{"compound": "LaGd3O6", "space_group": "P2221, No. 17", "method": "ML-r²SCAN", "average linear thermal expansion coefficient at 300 K [10⁻⁶/K]": 7.9}
{"compound": "alpha-Ba2P2O7", "method": "ML-r2SCAN, quasi-harmonic to first order", "mean linear thermal expansion coefficient at 300 K from r2SCAN [10⁻⁶/K]": 13.6}
{"compound": "Sc2InAl2", "space_group": "Cmmm, No. 65", "method": "ML-r2SCAN, quasi-harmonic to first order", "mean linear thermal expansion coefficient at 300 K from r2SCAN [10⁻⁶/K]": 12.3}
{"compound": "ZnSnO3", "space_group": "R-3, No. 148", "method": "ML-r²SCAN", "average linear thermal expansion coefficient at 300 K [10⁻⁶/K]": 8.8}
{"compound": "TiIr3O8", "space_group": "Immm", "method": "ML-r²SCAN", "average linear thermal expansion coefficient at 300 K [10⁻⁶/K]": 3.9}
{"compound": "SrPdPtGe2", "space_group": "I-4m2", "method": "ML-r2SCAN, quasi-harmonic to first order", "mean linear thermal expansion coefficient at 300 K from r2SCAN [10⁻⁶/K]": 15.5}
{"compound": "Na3Ag2I4", "space_group": "R-3m", "method": "ML-r2SCAN, quasi-harmonic to first order", "mean linear thermal expansion coefficient at 300 K from r2SCAN [10⁻⁶/K]": 35.2}
{"compound": "YHfFe4", "space_group": "F-43m, No. 216", "method": "ML-r²SCAN", "average linear thermal expansion coefficient at 300 K [10⁻⁶/K]": 10.4}
{"compound": "Hf3ZrSi2", "space_group": "Cmmm, No. 65", "method": "ML-r2SCAN, quasi-harmonic to first order", "mean linear thermal expansion coefficient at 300 K from r2SCAN [10⁻⁶/K]": 7.2}
{"compound": "ScGa3N4", "space_group": "Cm, No. 8", "method": "ML-r2SCAN, quasi-harmonic to first order", "mean linear thermal expansion coefficient at 300 K from r2SCAN [10⁻⁶/K]": 3.7}
{"compound": "AlTaO4", "space_group": "I41md, No. 109", "method": "ML-r2SCAN, quasi-harmonic to first order", "mean linear thermal expansion coefficient at 300 K from r2SCAN [10⁻⁶/K]": 4.7}
{"compound": "TiGaAgGe", "space_group": "P-3m1, No. 164", "method": "ML-r2SCAN, quasi-harmonic to first order", "mean linear thermal expansion coefficient at 300 K from r2SCAN [10⁻⁶/K]": 15.4}